Cs3RbPtSe in Pmc21 by ML-HSE => estimated VBM–CBM gap 2.39 eV
MgB2Se4 in I-4 by ML-HSE06 with spin-orbit coupling => estimated VBM–CBM gap 3.16 eV